Neural-network predictions

According to ML-r2SCAN with HSE06 band edges, the Ti3SiC2/ZnO(10-10) interface (remark: this method failed a lab check) has a Schottky barrier to the conduction band of -0.24 eV. According to ML-r2SCAN with HSE06 band edges, the TiNi2Ga/AlN(10-10) interface (remark: this method failed a lab check) has a Schottky barrier to the conduction band of 2.59 eV.